ML-r2SCAN predicts that ZnNi4Pt12Au in No. 115 has a lowest plasma frequency of 3.77 eV.
ML-r2SCAN gives Hf3F in No. 11 a lowest plasma frequency of 1.80 eV.
ML-r2SCAN gives Y4CrSiBi4S6 in No. 8 a lowest plasma frequency of 0.33 eV.
ML-r2SCAN gives SrMg3Ni in No. 11 a lowest plasma frequency of 3.34 eV.
ML-r2SCAN predicts that Fe2Ni5 in No. 123 has a lowest plasma frequency of 5.88 eV.
ML-r2SCAN gives Cr3O2Y2 in No. 123 a lowest plasma frequency of 0.70 eV.
ML-r2SCAN gives Ba8AuIn2 in Pm a lowest plasma frequency of 0.83 eV.
ML-r2SCAN gives Ba10Sc5Ir2RuPt12 in No. 123 a lowest plasma frequency of 1.27 eV.
ML-r2SCAN predicts that ScGa6 in No. 125 has a lowest plasma frequency of 3.08 eV.
ML-r2SCAN gives CaPdPt2Si2 in No. 164 a lowest plasma frequency of 2.12 eV.
ML-r2SCAN+rVV10 gives InZr2S4 in No. 8 a lowest plasma frequency of 0.79 eV.
ML-r2SCAN gives YMgAg2Au in No. 44 a lowest plasma frequency of 5.00 eV.
ML-r2SCAN gives V2PtGa in P4/mmm a lowest plasma frequency of 3.67 eV.
ML-r2SCAN predicts that TlZrS2 in R-3m has a lowest plasma frequency of 2.30 eV.
ML-r2SCAN gives ordered Hf2.5Ti2.5Zn4Ni in No. 123 a lowest plasma frequency of 1.33 eV.
ML-r2SCAN gives ScSnOs6Ru3Rh in No. 47 a lowest plasma frequency of 3.27 eV.
ML-r2SCAN gives Ti2S3 in No. 163 a lowest plasma frequency of 1.43 eV.
ML-r2SCAN predicts that YZn2Ge2C in No. 123 has a lowest plasma frequency of 4.03 eV.
ML-r2SCAN predicts that Pt2Zn4Ni3 in Cm has a lowest plasma frequency of 4.19 eV.
ML-r2SCAN+rVV10 gives Ca2AgY in No. 160 a lowest plasma frequency of 2.10 eV.
ML-r2SCAN gives Hf4C2SbP in No. 187 a lowest plasma frequency of 2.51 eV.
ML-r2SCAN predicts that Ti2Ga5Ge in No. 65 has a lowest plasma frequency of 3.99 eV.
ML-r2SCAN predicts that Ba2MgIn3Sb4 in No. 115 has a lowest plasma frequency of 1.16 eV.
ML-r2SCAN predicts that In3Ir in Cmcm has a lowest plasma frequency of 3.89 eV.